Estimates from a network trained on simulations for real and hypothetical materials (not simulated directly).

Within ML-r²SCAN, β-Ga2O3(100) with a Zr3In overlayer is found to have an interface energy of -4.12 J m⁻².
Within ML-r²SCAN, Ta5V4Ir (C222) is found to have an incompressibility of 220 GPa.
Within ML-r²SCAN, monoclinic Ag2 Ba2 Re3 (P2/m, no. 10) is found to have a shear modulus μ of 23.3 GPa.
the interface of β-Al0.5Ga1.5O3 with β-Al0.75In0.25GaO3, (001) orientation, at the in-plane lattice constant of β-In0.25Ga1.75O3 was studied in an ML model of a dielectric-dependent hybrid with spin–orbit coupling (remark: this method failed a lab check), where its conduction band discontinuity ΔE_c (positive if higher in β-Al0.75In0.25GaO3) equals 0.09 eV.
Within an ML model of the study of adsorption in HSE06 (starting from r2SCAN+rVV10's structures), the (110) face of cubic Bi1 Hg1 Li1 Mg1 (F-43m, no. 216) is found to have an O adsorption energy (HSE06) of -0.23 eV.
Within ML-HSE06 with spin–orbit coupling, the interface of Si0.78125Ge0.125Sn0.09375 with In0.3125Al0.6875P, (001) orientation, at the in-plane lattice constant of GaSb (remark: this method failed a lab check) is found to have a valence band discontinuity ΔE_v (positive if higher in Si0.78125Ge0.125Sn0.09375) of 0.66 eV.
Within ML-r2SCAN with HSE06's shift, a-HfScZrON (15.8 at.% Hf, 12.5 at.% Sc, 12.1 at.% Zr, 29.8 at.% O and 29.8 at.% N) (remark: a learned potential made the glass; this method failed a lab check) is found to have a predicted optical gap E_opt from Tauc extrapolation of 3.13 eV.
tetragonal Au1 In4 Zn1 (P4/mmm, no. 123) was studied in ML-r²SCAN, where its predicted energy gap equals 0.00 eV.
orthorhombic Ga2 S3 Se1 Sr1 (Fddd, no. 70) was studied in ML-HSE06+D3, where its enthalpy of formation equals -1.29 eV/atom.
orthorhombic Ca1 Cu2 Pt3 (Cmmm, no. 65) was studied in ML-r²SCAN, where its shear modulus μ equals 66 GPa.
Within ML-r2SCAN+rVV10, Ru(0001) on N-ended Ta2N(−12−11) (ε-Fe2N structure) (remark: this method failed a lab check) is found to have an interfacial cleavage energy of 4.18 J m⁻².
amorphous strontium silicon scandium oxide (Si/(Sr+Si+Sc) = 0.28, Sc/(Sr+Si+Sc) = 0.1) was studied in ML-r²SCAN (remark: a learned potential made the glass), where its formation energy E_f equals -3.21 eV/atom.
tetragonal Ge1 Li1 S3 Sc1 (P-42m, no. 111) was studied in ML-r2SCAN+rVV10, where its shear modulus μ equals 32.0 GPa.
monoclinic Al2 Cd3 Mg6 S13 Sr1 (Cc, no. 9) was studied in ML-HSE, where its enthalpy of formation equals -1.36 eV/atom.
Zn in the Mo matrix (T = 550 K) was studied in ML-r²SCAN, where its segregation free energy at grain boundaries (ΔF_seg) equals -0.56 eV.
Within ML-r2SCAN+rVV10, orthorhombic As2 Ba1 Na3 (Immm, no. 71) is found to have a predicted energy gap of 0.45 eV.
Within ML-r2SCAN+rVV10 with HSE06 band edges, monolayer Bi2Te3 on Y(0001) (remark: this method failed a lab check) is found to have a Φ_Bn of -0.68 eV.
monoclinic Bi2 Ca8 Pd1 (C2/m, no. 12) was studied in ML-r²SCAN, where its enthalpy of formation equals -0.57 eV/atom.
tetragonal O4 Te1 Y1 (I41/amd, no. 141) was studied in ML-HSE, where its predicted energy gap equals 0.04 eV.
the interface between Os3Ru and amorphous ZrO2, interfacial oxygen 2 nm⁻² was studied in ML-r²SCAN (remark: a learned potential made the glass; this method failed a lab check), where its Φ_m,eff equals 4.67 eV.
W(110) on LaInO3(100) (orthorhombic perovskite structure) was studied in ML-r2SCAN+rVV10 with HSE06 band edges, where its Φ_Bn equals 0.82 eV.
Within ML-r²SCAN, the (111) face of tetragonal Cr1 In1 Zn2 (P4/mmm, no. 123) is found to have a r2SCAN-calculated oxygen adsorption energy ΔE_O of -0.60 eV.
Within ML-r²SCAN, the (100) face of monoclinic Ac1 Cl1 O4 W1 (C2/m, no. 12) is found to have a surface energy per unit area of 0.39 J m⁻².
Within ML-r2SCAN+rVV10, triclinic F2 H14 N2 Ni1 O10 S2 Si14 (P-1, no. 2) is found to have an electron band mass of 12.1 m_e.
Within ML-r2SCAN with HSE06's shift, amorphous titanium germanium niobium oxide (Ge/(Ti+Ge+Nb) = 0.19, Nb/(Ti+Ge+Nb) = 0.11) (remark: a learned potential made the glass; this method failed a lab check) is found to have a predicted optical gap E_opt from Tauc extrapolation of 4.13 eV.
the interface between In3La and amorphous SiO2 was studied in ML-r²SCAN (remark: a learned potential made the glass; this method failed a lab check), where its Φ_m,eff equals 3.49 eV.
monoclinic Ca1 Os2 Ta2 (Pm, no. 6) was studied in ML-r²SCAN, where its bulk resistivity at room temperature equals 45.5 μΩ-cm.
Within ML-r2SCAN with HSE06 band edges, ZnSe(110) with a Pt3In overlayer (remark: this method failed a lab check) is found to have a Φ_Bn of 1.11 eV.
The (010) surface of Ca2NbO3N (Pnma) was studied in ML-r2SCAN+rVV10, where its IP equals 4.87 eV.
Within ML-r2SCAN+rVV10 with HSE06 band edges, the point defect P_S in trigonal Cd1 S1 (P3221, no. 154) (in the growth that favours it most) (remark: further charges may be stable) is found to have a defect formation energy E^f for a mid-gap Fermi level of 1.02 eV.
Within ML-r2SCAN+rVV10, monoclinic In4 S4 Sc2 Te3 (Cc, no. 9) (at 300 K) is found to have an isotope-pure lattice thermal conductivity (LTC) of 1.08 W/m-K.
Within ML-r²SCAN, the (001) face of orthorhombic Lu8 O22 Zr5 (Amm2, no. 38) is found to have an IP of 5.99 eV.